According to ML-r2SCAN+U, CoGeF6 (space group R-3) has a density of 4.33 g/cm³. According to ML-r2SCAN, PtMg3B (space group Imma) has a density of 5.75 g/cm³. According to ML-r2SCAN+rVV10, BiTl2Pt (space group Cmcm) has a density of 12.8 g/cm³. At the ML-r2SCAN+rVV10 level, Bi2HfTeSeS2 (space group P-1) shows a density of 7.23 g/cm³. At the ML-r2SCAN level, BaSnNb4O12 (space group P-1) shows a density of 5.34 g/cm³. According to ML-r2SCAN+rVV10, Si2Ge4Sb3 (space group P1) has a density of 4.98 g/cm³. According to ML-r2SCAN, BiAlNi2La2 (space group Pmmn) has a density of 7.55 g/cm³. At the ML-r2SCAN level, PaCe3Ba4N8 (space group P4mm) shows a density of 6.98 g/cm³. At the ML-r2SCAN+rVV10 level, CuAgB2S4 (space group P2_1) shows a density of 4.31 g/cm³. At the ML-r2SCAN level, Bi2PdFeNb2 (space group I-42d) shows a density of 10.6 g/cm³. According to ML-r2SCAN, Fe7Sr3B2 (space group R-3m) has a density of 5.66 g/cm³. At the ML-r2SCAN+rVV10 level, BiY6Sb2As3 (space group C2/m) shows a density of 6.18 g/cm³. At the ML-r2SCAN level, Ir2InGe (space group P63/mmc) shows a density of 13.8 g/cm³. At the ML-HSE06 level, AgPd2Te4 (space group Pm) shows a density of 7.89 g/cm³. At the ML-r2SCAN+rVV10 level, PdSn5Mg (space group P3m1) shows a density of 6.49 g/cm³. According to ML-r2SCAN, Pd3Cu2O8 (space group C2/m) has a density of 6.67 g/cm³.